Machine-learning estimates, not calculations

ML-r2SCAN+rVV10 predicts that Ir2P (100)/YAg (100) has a work of separation of 4.83 J/m². ML-r2SCAN+rVV10 predicts that NbB2 (10-11)/LaBi (100) has a work of separation of 1.54 J/m².